These calculated values have been blurred a little, so none is exact

According to approximate HSE06, a complex of a N_O substitution and silicon replacing a lanthanum atom in hexagonal La2O3 in P-3m1 has a +3/+2 thermodynamic level below the CBM of 3.06 eV.
According to approximate HSE06, a nearest-neighbor pair of W on the In site and a Mg atom occupying a Zn site in crystalline InGaZnO4, with Ga and Zn ordered in rows (remark: Mg_Zn–W_In(+3) may not be converged; W_In(+3) may not be converged) has a binding energy (positive if they attract) (Mg_Zn(0) + W_In(+3) → Mg_Zn–W_In(+3)) of 0.32 eV.
According to approximate HSE06, a nearest-neighbor pair of a missing gallium atom and calcium in place of one gallium atom in monoclinic Ga2O3 (remark: Ca_Ga–v_Ga(-3) may not be converged; Ca_Ga–v_Ga can rearrange into a lower defect) has a ε(-1/-3) referenced to the valence band edge of 2.37 eV.
According to approximate HSE06, the first-neighbour pair formed by an empty B lattice site and C occupying one N site in hexagonal BN (remark: C_N–v_B can rearrange into a lower defect; v_B can rearrange into a lower defect) has a binding energy associated with C_N(-1) + v_B(-1) → C_N–v_B(-2) of 0.2 eV.